According to ML-r2SCAN, against HSE06's band edges, Pd on Ge's site in GeSnS4 in I-4 has an ionization energy of the deepest defect level, measured from the nearer band edge of 1.34 eV. According to ML-r2SCAN+rVV10 with HSE06 band edges, an Al$_\text{Sn}$ center in CdSnSbP in No. 9 (growth conditions giving the lowest defect formation energy) (remark: further charges may be stable) has a formation energy E$_{f}$ of the defect with charge -1 for a Fermi level at the top of the valence band of 0.89 eV. At the ML-r²SCAN level, Zn$_{13}$Si$_{7}$SnPbO$_{30}$ in No. 15 shows a specific heat at constant volume at 298 K of 0.504 J/g·K. According to ML-r²SCAN, Ni$_{3}$RuPt$_{2}$ in No. 12 has a dip reflectivity R$_{dip}$ of 67.4 %. According to ML-r2SCAN+U, Ba$_{5}$Co$_{5}$O$_{13}$Cl in No. 6 has a separation between the lowest conduction band and the next one of the same spin of 0.03 eV. According to ML-r²SCAN, BaInGeH in No. 156 has a vibrational Helmholtz energy A$_{vib}$ at 298 K of 2 meV atom⁻¹. At the ML-r²SCAN level, HfAg$_{4}$Zn$_{3}$ in No. 123 shows a visible light transmission (VLT) through a 10 nm film of 33.9 %. According to ML-r²SCAN, BaCuAl$_{5}$ in No. 123 has an ε$_{2}$ at 0.5 eV excluding the intraband (Drude) term of 49.